Wherever a method is named below, the value is a machine-learned estimate of what it would give, not a calculation or measurement. Some random noise has been added.

For the defect-pair binding energy (all species neutral, positive for attraction) of the Li_Zn substitutional defect with P at a site normally held by Zn as its nearest neighbour in ZnSe, ML-predicted HSE06 yields 2.81 eV.
Property: neutral-state binding energy; system: the Cu interstitial in the first coordination shell of an extra Zr atom between lattice sites in zircon, ZrSiO4; ML-predicted HSE06 value: -0.54 eV.
ML-predicted HSE06 | the first-neighbour pair formed by Bi on the As sublattice and the O_As substitutional defect in zinc-blende BAs | pairing energy (isolated neutral defects minus neutral pair, positive if bound) | about 0.63 eV
In the case of the Co_i defect and the Cl-on-O substitution side by side in litharge-type SnO, the binding energy (energy released when two neutral defects form a neutral pair) from ML-predicted HSE06 is 0.3 eV.
